Estimates for ideal, clean interfaces

With estimated r²SCAN+rVV10, we obtain for NbPd3(101)/BeAl2O4(100) (remark: this method failed a lab check: work of separation) a work of separation of 2.93 J/m^2.
Calculations on rhombohedral CuAlO2(01-12)/SiC2N4(100) with estimated r²SCAN+rVV10 yield a work of separation of 1.03 J/m^2.